Q: What does ML-DFT-HSE06 give for intermetallic SrMo2Zn9 in #2?
A: The estimated E_g is 0.0 eV.

Task: estimate the ML model of the study of adsorption in HSE06 (starting from r2SCAN+rVV10's structures) result for a (120) slab of intermetallic Ca4Fe3Rh9 in #59.
Answer: energy of sulfur adsorption with the Heyd–Scuseria–Ernzerhof (HSE06) functional -2.9 eV

Q: What does ML-DFT-HSE06 give for a Mg-on-Ga substitution in ordered Ga1.5Al0.5O3 in #2 (remark: further charges may be stable)?
A: The (1+/0) thermodynamic transition level above the valence band edge is 0.2 eV.

Task: estimate the ML-r2SCAN with HSE06 band edges result for WRh3 on 6H-SiC(0001) (remark: this method failed a lab check).
Answer: Schottky barrier height for electrons 1.6 eV

Q: What does an ML model of a learned potential give for amorphous Mg63Si22Ti15 oxide?
A: The mass per unit volume is 3.1 g cm⁻³.

Q: What does ML-DFT-r2SCAN give for the lithium silver neptunium selenide Li2AgNpSe4 in #10?
A: The ω_p is 1.7 eV.

Task: estimate the ML-DFT-r2SCAN result for Se solute in Cu at 500 K.
Answer: free energy of grain boundary segregation -0.8 eV

Task: estimate the ML-HSE06 + SOC result for the InxGa1−xSb (x = 0.3125)/InAs1−xPx (x = 0.3125) interface (substrate: Al0.0625Ga0.9375As0.3125Sb0.6875(001)) (remark: this method failed a lab check).
Answer: band offset CBM(InAs0.6875P0.3125) − CBM(In0.3125Ga0.6875Sb) -0.7 eV

Q: What does ML-r2SCAN with HSE06's shift give for amorphous Ge43Al29Hf28 oxide (remark: a learned potential made the glass; this method failed a lab check)?
A: The estimated Tauc optical gap is 5.0 eV.

Q: What does ML-DFT-HSE06 give for the H interstitial in tetragonal Zn2TiO4 (remark: further charges may be stable)?
A: The (1+/0) thermodynamic transition level above the valence band edge is 3.6 eV.

Q: What does ML-r2SCAN+rVV10 give for the rubidium sodium aluminum oxide Rb2NaAlO3 in #2?
A: The bulk modulus K is 50 GPa.

Q: What does ML-DFT-r2SCAN give for LaFeO2Te in #63?
A: The estimated E_g is 0.2 eV.

Q: What does ML-DFT-r2SCAN give for a neutral O monovacancy in hafnium oxide Hf11O12 in #2 (O-rich)?
A: The E_f is 5.5 eV.

Task: estimate the ML-DFT-r2SCAN result for crystalline TiVIr2/zirconia (remark: a learned potential made the glass).
Answer: ideal work of separation with unrelaxed surfaces 3.8 J m⁻²

Q: What does ML-r2SCAN+rVV10 give for LaHIBr in #160?
A: The effective mass of electrons is 2.7 m_e.

Task: estimate the ML model of a dielectric-dependent hybrid + SOC result for the β-(AlxGa1−x)2O3 (x = 0.375)/β-(AlxGa1−x)2O3 (x = 0.75) interface (substrate: β-Al0.5Ga1.5O3(−201)) (remark: this method failed a lab check).
Answer: band offset CBM(β-Al1.5Ga0.5O3) − CBM(β-Al0.75Ga1.25O3) 0.6 eV

Q: What does ML-DFT-PBEsol give for the scandium yttrium oxide Sc2YO in #129?
A: The ρ(300 K) is 68 μΩ cm.

Q: What does ML-DFT-r2SCAN give for MnV6Ru4Pt6Rh2 in #1?
A: The ω_p is 2.7 eV.

Task: estimate the ML-DFT-r2SCAN result for the barium bismuth aluminum telluride Ba6Bi2Al12Te27 in #146.
Answer: hole mass 3.2 m_e

Task: estimate the ML-r2SCAN with HSE06 band edges result for a Nb3Ir contact on zinc oxide (0001) (remark: this method failed a lab check).
Answer: Schottky barrier height for electrons -0.7 eV

Task: estimate the ML-DFT-r2SCAN result for a (102) slab of Sc2AgIr11Sn2P2 in #123.
Answer: E_surf 2.0 J m⁻²

Q: What does ML-DFT-PBEsol give for a (01-12) slab of Mg8CoNi5Pd3Te8 in #160?
A: The E_surf is 0.8 J m⁻².

Task: estimate the ML-r2SCAN with hybrid band edges result for the Sm0.8Be0.2O1.4/4H-SiC interface (remark: a learned potential made the glass; this method failed a lab check; 4f levels left out).
Answer: conduction band discontinuity (Sm0.8Be0.2O1.4 minus 4H-SiC) 0.1 eV

Task: estimate the ML-r2SCAN+rVV10 with HSE06 band edges result for a thallium (0001) coating on potassium chloride (001) (rock salt type).
Answer: Schottky barrier height for electrons 2.5 eV

Task: estimate the ML-DFT-r2SCAN result for intermetallic Nb4VW5 in #123.
Answer: ω_p 7.5 eV

Q: What does ML-r2SCAN+rVV10 give for a (111) slab of C5H6Br2N2 in #64?
A: The ionisation energy is 6.1 eV.

Task: estimate the ML model of a dielectric-dependent hybrid + SOC result for the BiAlO3/sodium tantalate interface (substrate: AgNbO3(001)) (remark: this method failed a lab check).
Answer: band offset CBM(NaTaO3) − CBM(BiAlO3) 0.8 eV

Q: What does ML-DFT-PBEsol give for Al23Ge6RuO48 in Pm?
A: The bulk modulus K is 179 GPa.

Q: What does ML-r2SCAN+rVV10 give for P-3m1 MgAl2C2(0001) on Pnma P2O5(100) (remark: this method failed a lab check)?
A: The interfacial work of separation is 0.2 J m⁻².

Q: What does ML-r2SCAN+rVV10 give for the barium lead iodide Ba5PbI4 in #87?
A: The ω_p is 2.8 eV.

Q: What does ML-r2SCAN with HSE06 band edges give for a HfNi2Si2 contact on aluminum nitride (0001) (remark: this method failed a lab check)?
A: The Schottky barrier height for electrons is 2.4 eV.

Task: estimate the ML-r2SCAN, quasi-harmonic to first order result for the vanadium iron cobalt silicide VFeCoSi in #1.
Answer: α_V/3 at 300 K (r2SCAN) 8 ppm/°C